These calculated values have been blurred a little, so none is exact

When vacancy-mediated magnesium diffusion on the aluminum sublattice in aluminum nitride (-4 charge state) is calculated with approximate DFT (r2SCAN) (remark: The guest and the vacancy have formal charges of one sign, so they may repel, and be kept together only by the definition), the migration barrier (within the (0 0 1) plane) is 2.72 eV. We ran approximate hybrid DFT (HSE06) on a complex of hydrogen in an interstitial position and oxygen in an interstitial position (Hᵢ–Oᵢ) in β-silicon nitride (remark: the host may rearrange around H_i–O_i(-1); the host may rearrange around O_i(-2)) and found that its binding energy (positive if they attract) (Fermi level at mid-gap) is 2.7 eV. When a complex of a calcium atom occupying a hafnium lattice site and a tantalum atom occupying a hafnium lattice site (Ca_Hf–Ta_Hf) in m-hafnia is calculated with approximate hybrid DFT (HSE06) (remark: the host may rearrange around Ca_Hf–Ta_Hf(+1); the host may rearrange around Ca_Hf(0)), the binding energy (positive if they attract) (Ca_Hf(0) + Ta_Hf(+1) → Ca_Hf–Ta_Hf(+1)) is -0.28 eV. When diffusion of interstitial bromine in rhombohedral yttrium oxyfluoride (R3̄m, No. 166) (+1 charge state) is calculated with approximate DFT (r2SCAN), the migration barrier (in all three dimensions) is 1.71 eV. When a complex of nitrogen in an interstitial position and nitrogen in an interstitial position (Nᵢ–Nᵢ) in 4H-silicon carbide is calculated with approximate hybrid DFT (HSE06) (remark: N_i can rearrange into a lower defect), the binding energy (positive if they attract) (N_i(0) + N_i(0) → N_i–N_i(0)) is 2.53 eV. We ran approximate DFT (r2SCAN) on diffusion of interstitial oxygen in C54 titanium disilicide (Fddd, No. 70) and found that its migration barrier (along [1 0 0]) is 0.37 eV. When Nb on Ti's site next to a vacancy of O in rutile TiO2 (P42/mnm) is calculated with approximate hybrid DFT (HSE06) (remark: sensitive to the host's soft mode; Nb_Ti–v_O(+3) may not be converged), the binding energy (positive if they attract) (Nb_Ti(+1) + v_O(+2) → Nb_Ti–v_O(+3)) is -0.2 eV. We ran approximate hybrid DFT (HSE06) on a complex of a germanium atom occupying a zirconium lattice site and a magnesium atom occupying a zirconium lattice site (Ge_Zr–Mg_Zr) in monoclinic zirconium dioxide and found that its transition level above valence band (-2/-4) is 4.59 eV. We ran approximate hybrid DFT (HSE06) on As on B's site next to C on As's site in cubic BAs (F-43m) (remark: As_B–C_As(+1) can rearrange into a lower defect; As_B–C_As(0) can rearrange into a lower defect; As_B–C_As can rearrange into a lower defect) and found that its transition level below conduction band (+1/0) is 0.94 eV. We ran approximate hybrid DFT (HSE06) on a complex of a gallium atom occupying a silicon lattice site and a magnesium atom occupying a silicon lattice site (Ga_Si–Mg_Si) in α-quartz silicon dioxide (P3₂21, No. 154) and found that its binding energy (positive if they attract) (Ga_Si(-1) + Mg_Si(-1) → Ga_Si–Mg_Si(-2)) is -0.1 eV. We ran approximate hybrid DFT (HSE06) on a complex of a zinc atom occupying an aluminum lattice site and an aluminum vacancy (Zn_Al–V_Al) in α-aluminum oxide (R3̄c, No. 167) (remark: Zn_Al–v_Al(+2) can rearrange into a lower defect; Zn_Al–v_Al(+1) can rearrange into a lower defect; Zn_Al–v_Al can rearrange into a lower defect) and found that its transition level above valence band (+2/+1) is 0.78 eV. We ran approximate hybrid DFT (HSE06) on an oxygen divacancy (V_O–V_O) in cuprite copper(I) oxide and found that its transition level above valence band (0/-1) is 1.96 eV. We ran approximate hybrid DFT (HSE06) on an yttrium atom occupying a zirconium lattice site (Y_Zr) in ordered Hf₀.₅Zr₀.₅O₂ (Pc, No. 7) (chemically ordered alloy) and found that its transition level above valence band (0/-1) is 0.72 eV. We ran approximate hybrid DFT (HSE06) on C on O's site next to C on O's site in bixbyite In2O3 (Ia-3) (remark: a level of C_O–C_O may be missing) and found that its binding energy (positive if they attract) (Fermi level at the conduction band's bottom) is 5.22 eV. We ran approximate DFT (r2SCAN) on vacancy-mediated ruthenium diffusion on the tantalum sublattice in WC-type tantalum mononitride (P6̄m2, No. 187) (remark: 2 of the search's elastic bands or relaxations gave no result, which could hide a lower path) and found that its migration barrier (within the (0 0 1) plane) is 3.36 eV. We ran approximate hybrid DFT (HSE06) on diffusion of interstitial cobalt in zircon-type hafnium orthosilicate (I4₁/amd, No. 141) (neutral, unpaired electrons: 1) and found that its migration barrier (along [0 0 1]) is 0.14 eV. When vacancy-mediated beryllium diffusion on the boron sublattice in zinc-blende boron nitride (F4̄3m, No. 216) (-4 charge state) is calculated with approximate hybrid DFT (HSE06) (remark: The guest and the vacancy have formal charges of one sign, so they may repel, and be kept together only by the definition), the migration barrier (in all three dimensions) is 3.59 eV. When N on As's site next to Si on As's site in zinc-blende GaAs (F-43m) is calculated with approximate hybrid DFT (HSE06), the binding energy (positive if they attract) (between neutral defects) is 0.35 eV. We ran approximate hybrid DFT (HSE06) on a complex of an aluminum atom occupying a gallium lattice site and a sulfur atom occupying an oxygen lattice site (Al_Ga–S_O) in beta-gallium(III) oxide (C2/m, No. 12) and found that its binding energy (positive if they attract) (Al_Ga(0) + S_O(0) → Al_Ga–S_O(0)) is -0.44 eV. We ran approximate hybrid DFT (HSE06) on Al on Sn's site next to Sb on Sn's site in rutile SnO2 (P42/mnm) and found that its binding energy (positive if they attract) (between neutral defects) is 2.22 eV. We ran approximate DFT (r2SCAN) on Ca migration by the interstitial mechanism in MgO (Fm-3m) (rock-salt, charge +2) (remark: r2SCAN's barrier changed by -0.37 eV from the smaller supercell to the larger, so it may not be converged in the cell's size; In r2SCAN a form with the displaced host atom further from the guest, or the host further rearranged, lies up to 0.2 eV below the lowest compact form) and found that its migration barrier (in all three dimensions) is 1.65 eV. When a complex of an aluminum atom occupying a gallium lattice site and a magnesium atom occupying a zinc lattice site (Al_Ga–Mg_Zn) in IGZO (P2/m, No. 10) (chemically ordered alloy) is calculated with approximate hybrid DFT (HSE06), the binding energy (positive if they attract) (Al_Ga(0) + Mg_Zn(0) → Al_Ga–Mg_Zn(0)) is 0.1 eV. We ran approximate hybrid DFT (HSE06) on a complex of a lanthanum atom occupying a zirconium lattice site and an yttrium atom occupying a zirconium lattice site (La_Zr–Y_Zr) in zircon (ZrSiO₄) (remark: a lower state of La_Zr–Y_Zr(+1) may be missing) and found that its transition level above valence band (+1/0) is -0.01 eV. We ran approximate hybrid DFT (HSE06) on a complex of an aluminum atom occupying a zinc lattice site and a chlorine atom occupying a sulfur lattice site (Al_Zn–Cl_S) in cubic zinc sulphide (remark: the host may rearrange around Al_Zn–Cl_S(0)) and found that its binding energy (positive if they attract) (Al_Zn(+1) + Cl_S(+1) + 2 e⁻ → Al_Zn–Cl_S(0)) is 0.53 eV. We ran approximate hybrid DFT (HSE06) on a complex of a magnesium atom occupying an aluminum lattice site and an aluminum vacancy (Mg_Al–V_Al) in rhombohedral perovskite LAO and found that its transition level above valence band (-2/-4) is 1.56 eV. We ran approximate hybrid DFT (HSE06) on O on P's site next to Si on Ga's site in zinc-blende GaP (F-43m) and found that its binding energy (positive if they attract) (O_P(-1) + Si_Ga(+1) → O_P–Si_Ga(0)) is 1.33 eV. When vacancy-mediated tin diffusion on the aluminum sublattice in aluminum arsenide (-2 charge state) is calculated with approximate DFT (r2SCAN), the migration barrier (in all three dimensions) is 2.19 eV. When a complex of a nitrogen atom occupying an oxygen lattice site and a phosphorus atom occupying a germanium lattice site (N_O–P_Ge) in alpha-quartz germania is calculated with approximate hybrid DFT (HSE06), the binding energy (positive if they attract) (between neutral defects) is 2.98 eV. When a complex of a hafnium atom occupying an yttrium lattice site and the oxygen self-interstitial (Hf_Y–Oᵢ) in cubic yttria (Ia3̄, No. 206) is calculated with approximate hybrid DFT (HSE06), the transition level above valence band (+2/+1) is 0.3 eV. We ran approximate DFT (r2SCAN) on diffusion of interstitial chromium in bulk 2H-tungsten disulphide (P6₃/mmc, No. 194) (+1 charge state, unpaired electrons: 5) and found that its migration barrier (within the (0 0 1) plane) is 0.56 eV. We ran approximate DFT (r2SCAN) on vacancy-mediated phosphorus diffusion on the nitrogen sublattice in titanium mononitride and found that its migration barrier (in all three dimensions) is 3.96 eV. When vacancy-mediated antimony diffusion on the silicon sublattice in silicon (+1 charge state) is calculated with approximate DFT (r2SCAN), the migration barrier (in all three dimensions) is 1.14 eV.